hexagonal Mo5Si3Hf in P63/mcm by ML-r2SCAN -> resistivity at 300 K 61 μΩ cm
cubic ditungsten carbide (W2C) in Im-3m by ML-r2SCAN -> resistivity at 300 K 28 μΩ cm
rhombohedral Ti3Bi4C6 in R-3m by ML-r2SCAN -> resistivity at 300 K 28 μΩ cm
hexagonal GaReTe3Pd3 in P63/mmc by ML-r2SCAN -> resistivity at 300 K 80 μΩ cm
cubic Mn2RuSn in F-43m by ML-r2SCAN -> resistivity at 300 K 44 μΩ cm
cubic Ca4Pd2N in Fd-3m by ML-r2SCAN -> resistivity at 300 K 38 μΩ cm
Sr5Hg2N in P4mm by ML-r2SCAN -> resistivity at 300 K 67 μΩ cm
tetragonal PbPaTe in I4/mmm by ML-r2SCAN -> resistivity at 300 K 56 μΩ cm
trigonal Mg6Rh2Ag in P-3m1 by ML-r2SCAN -> resistivity at 300 K 11 μΩ cm
cubic lanthanum trialuminide (LaAl3) in Pm-3m by ML-r2SCAN -> resistivity at 300 K 16 μΩ cm
hexagonal NbOs3Fe8 in P63/mmc by ML-r2SCAN -> resistivity at 300 K 75 μΩ cm
orthorhombic Sc3Co4Si4 in Immm by ML-r2SCAN -> resistivity at 300 K 42 μΩ cm
tetragonal Ba2In5Ge3 in P-4m2 by ML-r2SCAN -> resistivity at 300 K 36 μΩ cm
orthorhombic Mn3NiPt4 in Cmmm by ML-r2SCAN -> resistivity at 300 K 11 μΩ cm
tetragonal Cs2Ba4Pd6Au3 in P4mm by ML-PBEsol with spin–orbit coupling -> resistivity at 300 K 34 μΩ cm
monoclinic CuRhZn2 in P21/m by ML-r2SCAN -> resistivity at 300 K 8 μΩ cm
ScTi2In3Cu3 in P63/mmc by ML-r2SCAN -> resistivity at 300 K 69 μΩ cm
monoclinic Te4Pd24Pt9Au3 in C2/m by ML-r2SCAN -> resistivity at 300 K 45 μΩ cm
cubic CeMgCu4 in F-43m by ML-r2SCAN -> resistivity at 300 K 28 μΩ cm
monoclinic Y2Pd3Ga4Al in Pm by ML-r2SCAN -> resistivity at 300 K 27 μΩ cm
tetragonal TiMg in P4/mmm by ML-r2SCAN -> resistivity at 300 K 27 μΩ cm
cubic Y12Ni6Pb in Im-3 by ML-r2SCAN -> resistivity at 300 K 190 μΩ cm
trigonal Ti5Mg2C3 in P-3m1 by ML-PBEsol -> resistivity at 300 K 23 μΩ cm
cubic gadolinium nitride (GdN) in Fm-3m by ML-PBEsol -> resistivity at 300 K 47 μΩ cm